Surrogate-model predictions

| compound | symmetry | system | theory | remark | result |
|---|---|---|---|---|---|
| cassiterite (SnO2) | - | complex of substitutional Li on the Sn site and the Mg-on-Sn substitution at nearest-neighbour separation | ML-predicted HSE06 | shallow levels aren't counted | energy of the -1/-2 transition below the conduction band bottom 1.18 eV |
| zinc-blende GaSb | - | S interstitial with charge -2 | surrogate HSE06 | - | diffusion barrier 1.24 eV |
| hexagonal BN | - | empty B lattice site as a nearest neighbour of one Fe atom in an interstitial position | ML-predicted HSE06 | - | neutral binding energy 6.6 eV |
| zinc-blende InP | - | Te(i)^+2 | surrogate r2SCAN | - | hopping barrier for long-range diffusion 1.23 eV |
| β-Ga2O3 | - | interstitial Cl next to interstitial H | ML-estimated HSE06 | shallow levels aren't counted | transition level below conduction band (+2/+1) 1.78 eV |
| wurtzite AlN | P63mc | Hf on the Al sublattice adjacent to Mn at a site normally held by Al | ML-HSE06 | - | pair binding energy at total charge +2 -0.36 eV |
| Ge | Fd-3m | Mn_int with charge +3, diamond-cubic | estimated r2SCAN | - | diffusion barrier 0.6 eV |
| polar orthorhombic HfO2 | - | first-neighbour pair formed by the S-on-O substitution and Nb substituting for Hf | ML-HSE06 | shallow levels aren't counted | transition level below conduction band (+3/+1) 4.31 eV |
| A-type La2O3 | - | V_La-C_i pair | surrogate HSE06 | - | binding energy of the pair in charge state -1 3.08 eV |
| ZnTe | - | diffusing Be interstitials in the +2 charge state, zinc-blende | estimated r2SCAN | - | long-range migration barrier 0.51 eV |
| 3C-SiC | F-43m | nearest-neighbor pair of a hydrogen interstitial and tantalum replacing a carbon atom | surrogate HSE06 | - | charge-conserving binding energy for Ta_C(+1) + H_i(-1) → Ta_C–H_i(0) 1.28 eV |
| β-Si3N4 | - | Sr occupying one Si site adjacent to S substituting for N | estimated HSE06 | - | binding energy (positive if they attract) (S_N(-1) + Sr_Si(-2) → S_N–Sr_Si(-3)) -0.08 eV |
| zinc-blende GaP | - | Cd on the Ga sublattice immediately neighbouring Ti at a site normally held by Ga | ML-estimated HSE06 | - | neutral-state association energy 1.46 eV |
| wurtzite BeO | - | Zn on Be's site next to Zr on Be's site | ML-estimated HSE06 | - | binding energy of the complex formed via Zn_Be(0) + Zr_Be(+1) → Zn_Be–Zr_Be(+1) 0.3 eV |
| monoclinic ZrO2 | P21/c | K at an interstitial site immediately neighbouring Ta substituting for Zr | surrogate HSE06 | shallow levels aren't counted | transition level for 0/-1 relative to the VBM 5.11 eV |
| HfZrO4 | Pc | Cd on Hf's site next to N on O's site, an ordered alloy | estimated HSE06 | shallow levels aren't counted | transition level above valence band (+2/+1) 1.69 eV |
| rhombohedral LaAlO3 | R-3c | migration of the vanadium interstitial, q=+3 | ML-estimated DFT (r2SCAN) | - | migration barrier 1.82 eV |
| silicon | - | Cu interstitial next to the Bi-on-Si substitution | ML-estimated HSE06 | - | binding energy (positive if they attract) (between neutral defects) 0.31 eV |
| α-GaN | - | Nb on Ga's site next to interstitial Cl | surrogate HSE06 | - | reaction energy gain for Nb_Ga(+1) + Cl_i(+1) → Nb_Ga–Cl_i(+2) 0.28 eV |
| In0.5Ga0.5As, with In and Ga in alternate (001) planes (the real alloy is mostly random) | - | Ti substituting for In adjacent to one I atom in place of a host As atom | ML-HSE06 | - | pair binding energy (I_As(+2) + Ti_In(+1) + 2 e⁻ → I_As–Ti_In(+1)) -0.24 eV |
| orthorhombic Si2N2O | - | Cl-on-N substitution directly beside interstitial Li | ML-estimated HSE06 | - | pair binding energy at total charge +3 -1.21 eV |
| bixbyite In2O3 | Ia-3 | Al_In-Re_In complex | surrogate HSE06 | shallow levels aren't counted | location of ε(+3/+2) above the valence band edge 1.99 eV |
| α-Al2O3 | - | -1 state of substitutional P on the O sublattice diffusing with a O vacancy | ML-estimated r2SCAN | - | migration barrier 4.88 eV |
| bulk 2H-WSe2 | - | mobile interstitial Si in charge state -2 | ML-predicted r2SCAN | - | migration energy 1.27 eV |
| α-quartz SiO2 | P3221 | Ca_Si-C_i complex | surrogate HSE06 | - | binding energy (positive if they attract) (Ca_Si(0) + C_i(+1) → Ca_Si–C_i(+1)) 4.33 eV |
| cubic Y2O3 | Ia-3 | Lu_Y substitutional defect in the first coordination shell of F substituting for O | ML-predicted HSE06 | shallow levels aren't counted | energy of the 0/-1 transition above the valence band top 5.12 eV |
| zircon (ZrSiO4) | - | one Mg atom in place of a host Si atom directly beside a single Sc atom replacing Si | ML-predicted HSE06 | - | binding energy of the complex formed via Mg_Si(0) + Sc_Si(0) → Mg_Si–Sc_Si(0) 0.9 eV |
| SiGe | - | Br_i(+3), ordered zinc-blende | surrogate HSE06 | - | rate-limiting migration barrier 2.03 eV |
| NiSi | - | Y_Si bound to a nearest-neighbour Si vacancy, orthorhombic | ML-r2SCAN | - | migration barrier 2.15 eV |